formula & space group & system & theory & surface energy γ [J/m²] \\
\hline
Tb3Cu4Si4 & Immm & (110) surface & ML-r²SCAN & 1.58 \\